Read every value below as a machine-learned estimate of what the stated method would give, not as a calculation or measurement. Some random noise has been added.

As for one Ti atom in an interstitial position at the boundary between silicon(110) and a film of Ta3Au (relaxed from COD 1510309) (remark: an idealized interface), the segregation energy per atom (most stable interface position minus a position inside the semiconductor) with estimated r²SCAN comes out at about -3.4 eV.
Estimated HSE binding energy (positive if they attract) (between neutral defects) for a N–Sb defect pair (N_i–Sb_Ge) in Ge: about 0.7 eV.
Estimated HSE puts the binding energy (positive if they attract) (between neutral defects) for oxygen-site phosphorus neighboring interstitial iron in bixbyite In$_{2}$O$_{3}$ (Ia$\bar{3}$, no. 206) at 1.8 eV.
Method: estimated r²SCAN; property: work of separation after relaxation; structure: tin monoxide (001) (litharge structure) coated with sodium(110), with Si at an areal density of 7.8 nm^-2 at the boundary (remark: not checked against measurements); value: 0.0 J/m2.
Q: What is the estimated r²SCAN segregation energy (best interface site versus semiconductor bulk, negative values favour pile-up) for the gadolinium monosilicide (FeB type)/germanium(110) heterointerface hosting Be substituting for Ge (remark: an idealized interface)? A: -0.9 eV.
When rhodium(001) bonded to tin dioxide (110) (rutile structure) with N at 7.0 atoms per nm² in between (remark: not checked against measurements) is treated with estimated r²SCAN, the interfacial work of separation (both surfaces relaxed, impurity retained by the one that binds it more strongly) is about 0.7 J/m2.
For a C_{Se}-Sc_{i} pair in zinc-blende ZnSe (No. 216), the binding energy (positive if they attract) (between neutral defects) expected from estimated HSE is 4.3 eV.
The estimated HSE number for the incremental binding energy (separate cluster and interstitial minus the combined complex, all neutral) of one C atom in an interstitial position attached to a complex of one vacancy and one B on adjoining lattice sites in diamond-cubic Ge (Fd-3m) is 4.81 eV.
For the film-substrate work of separation (including relaxation, with the impurity remaining on the surface where it is more stable) of osmium(0001) in contact with gallium oxide (100) (β-gallia structure) across an interface containing 9.5 C atoms per square nanometre (remark: not checked against measurements), estimated r²SCAN yields 0.25 J/m2.
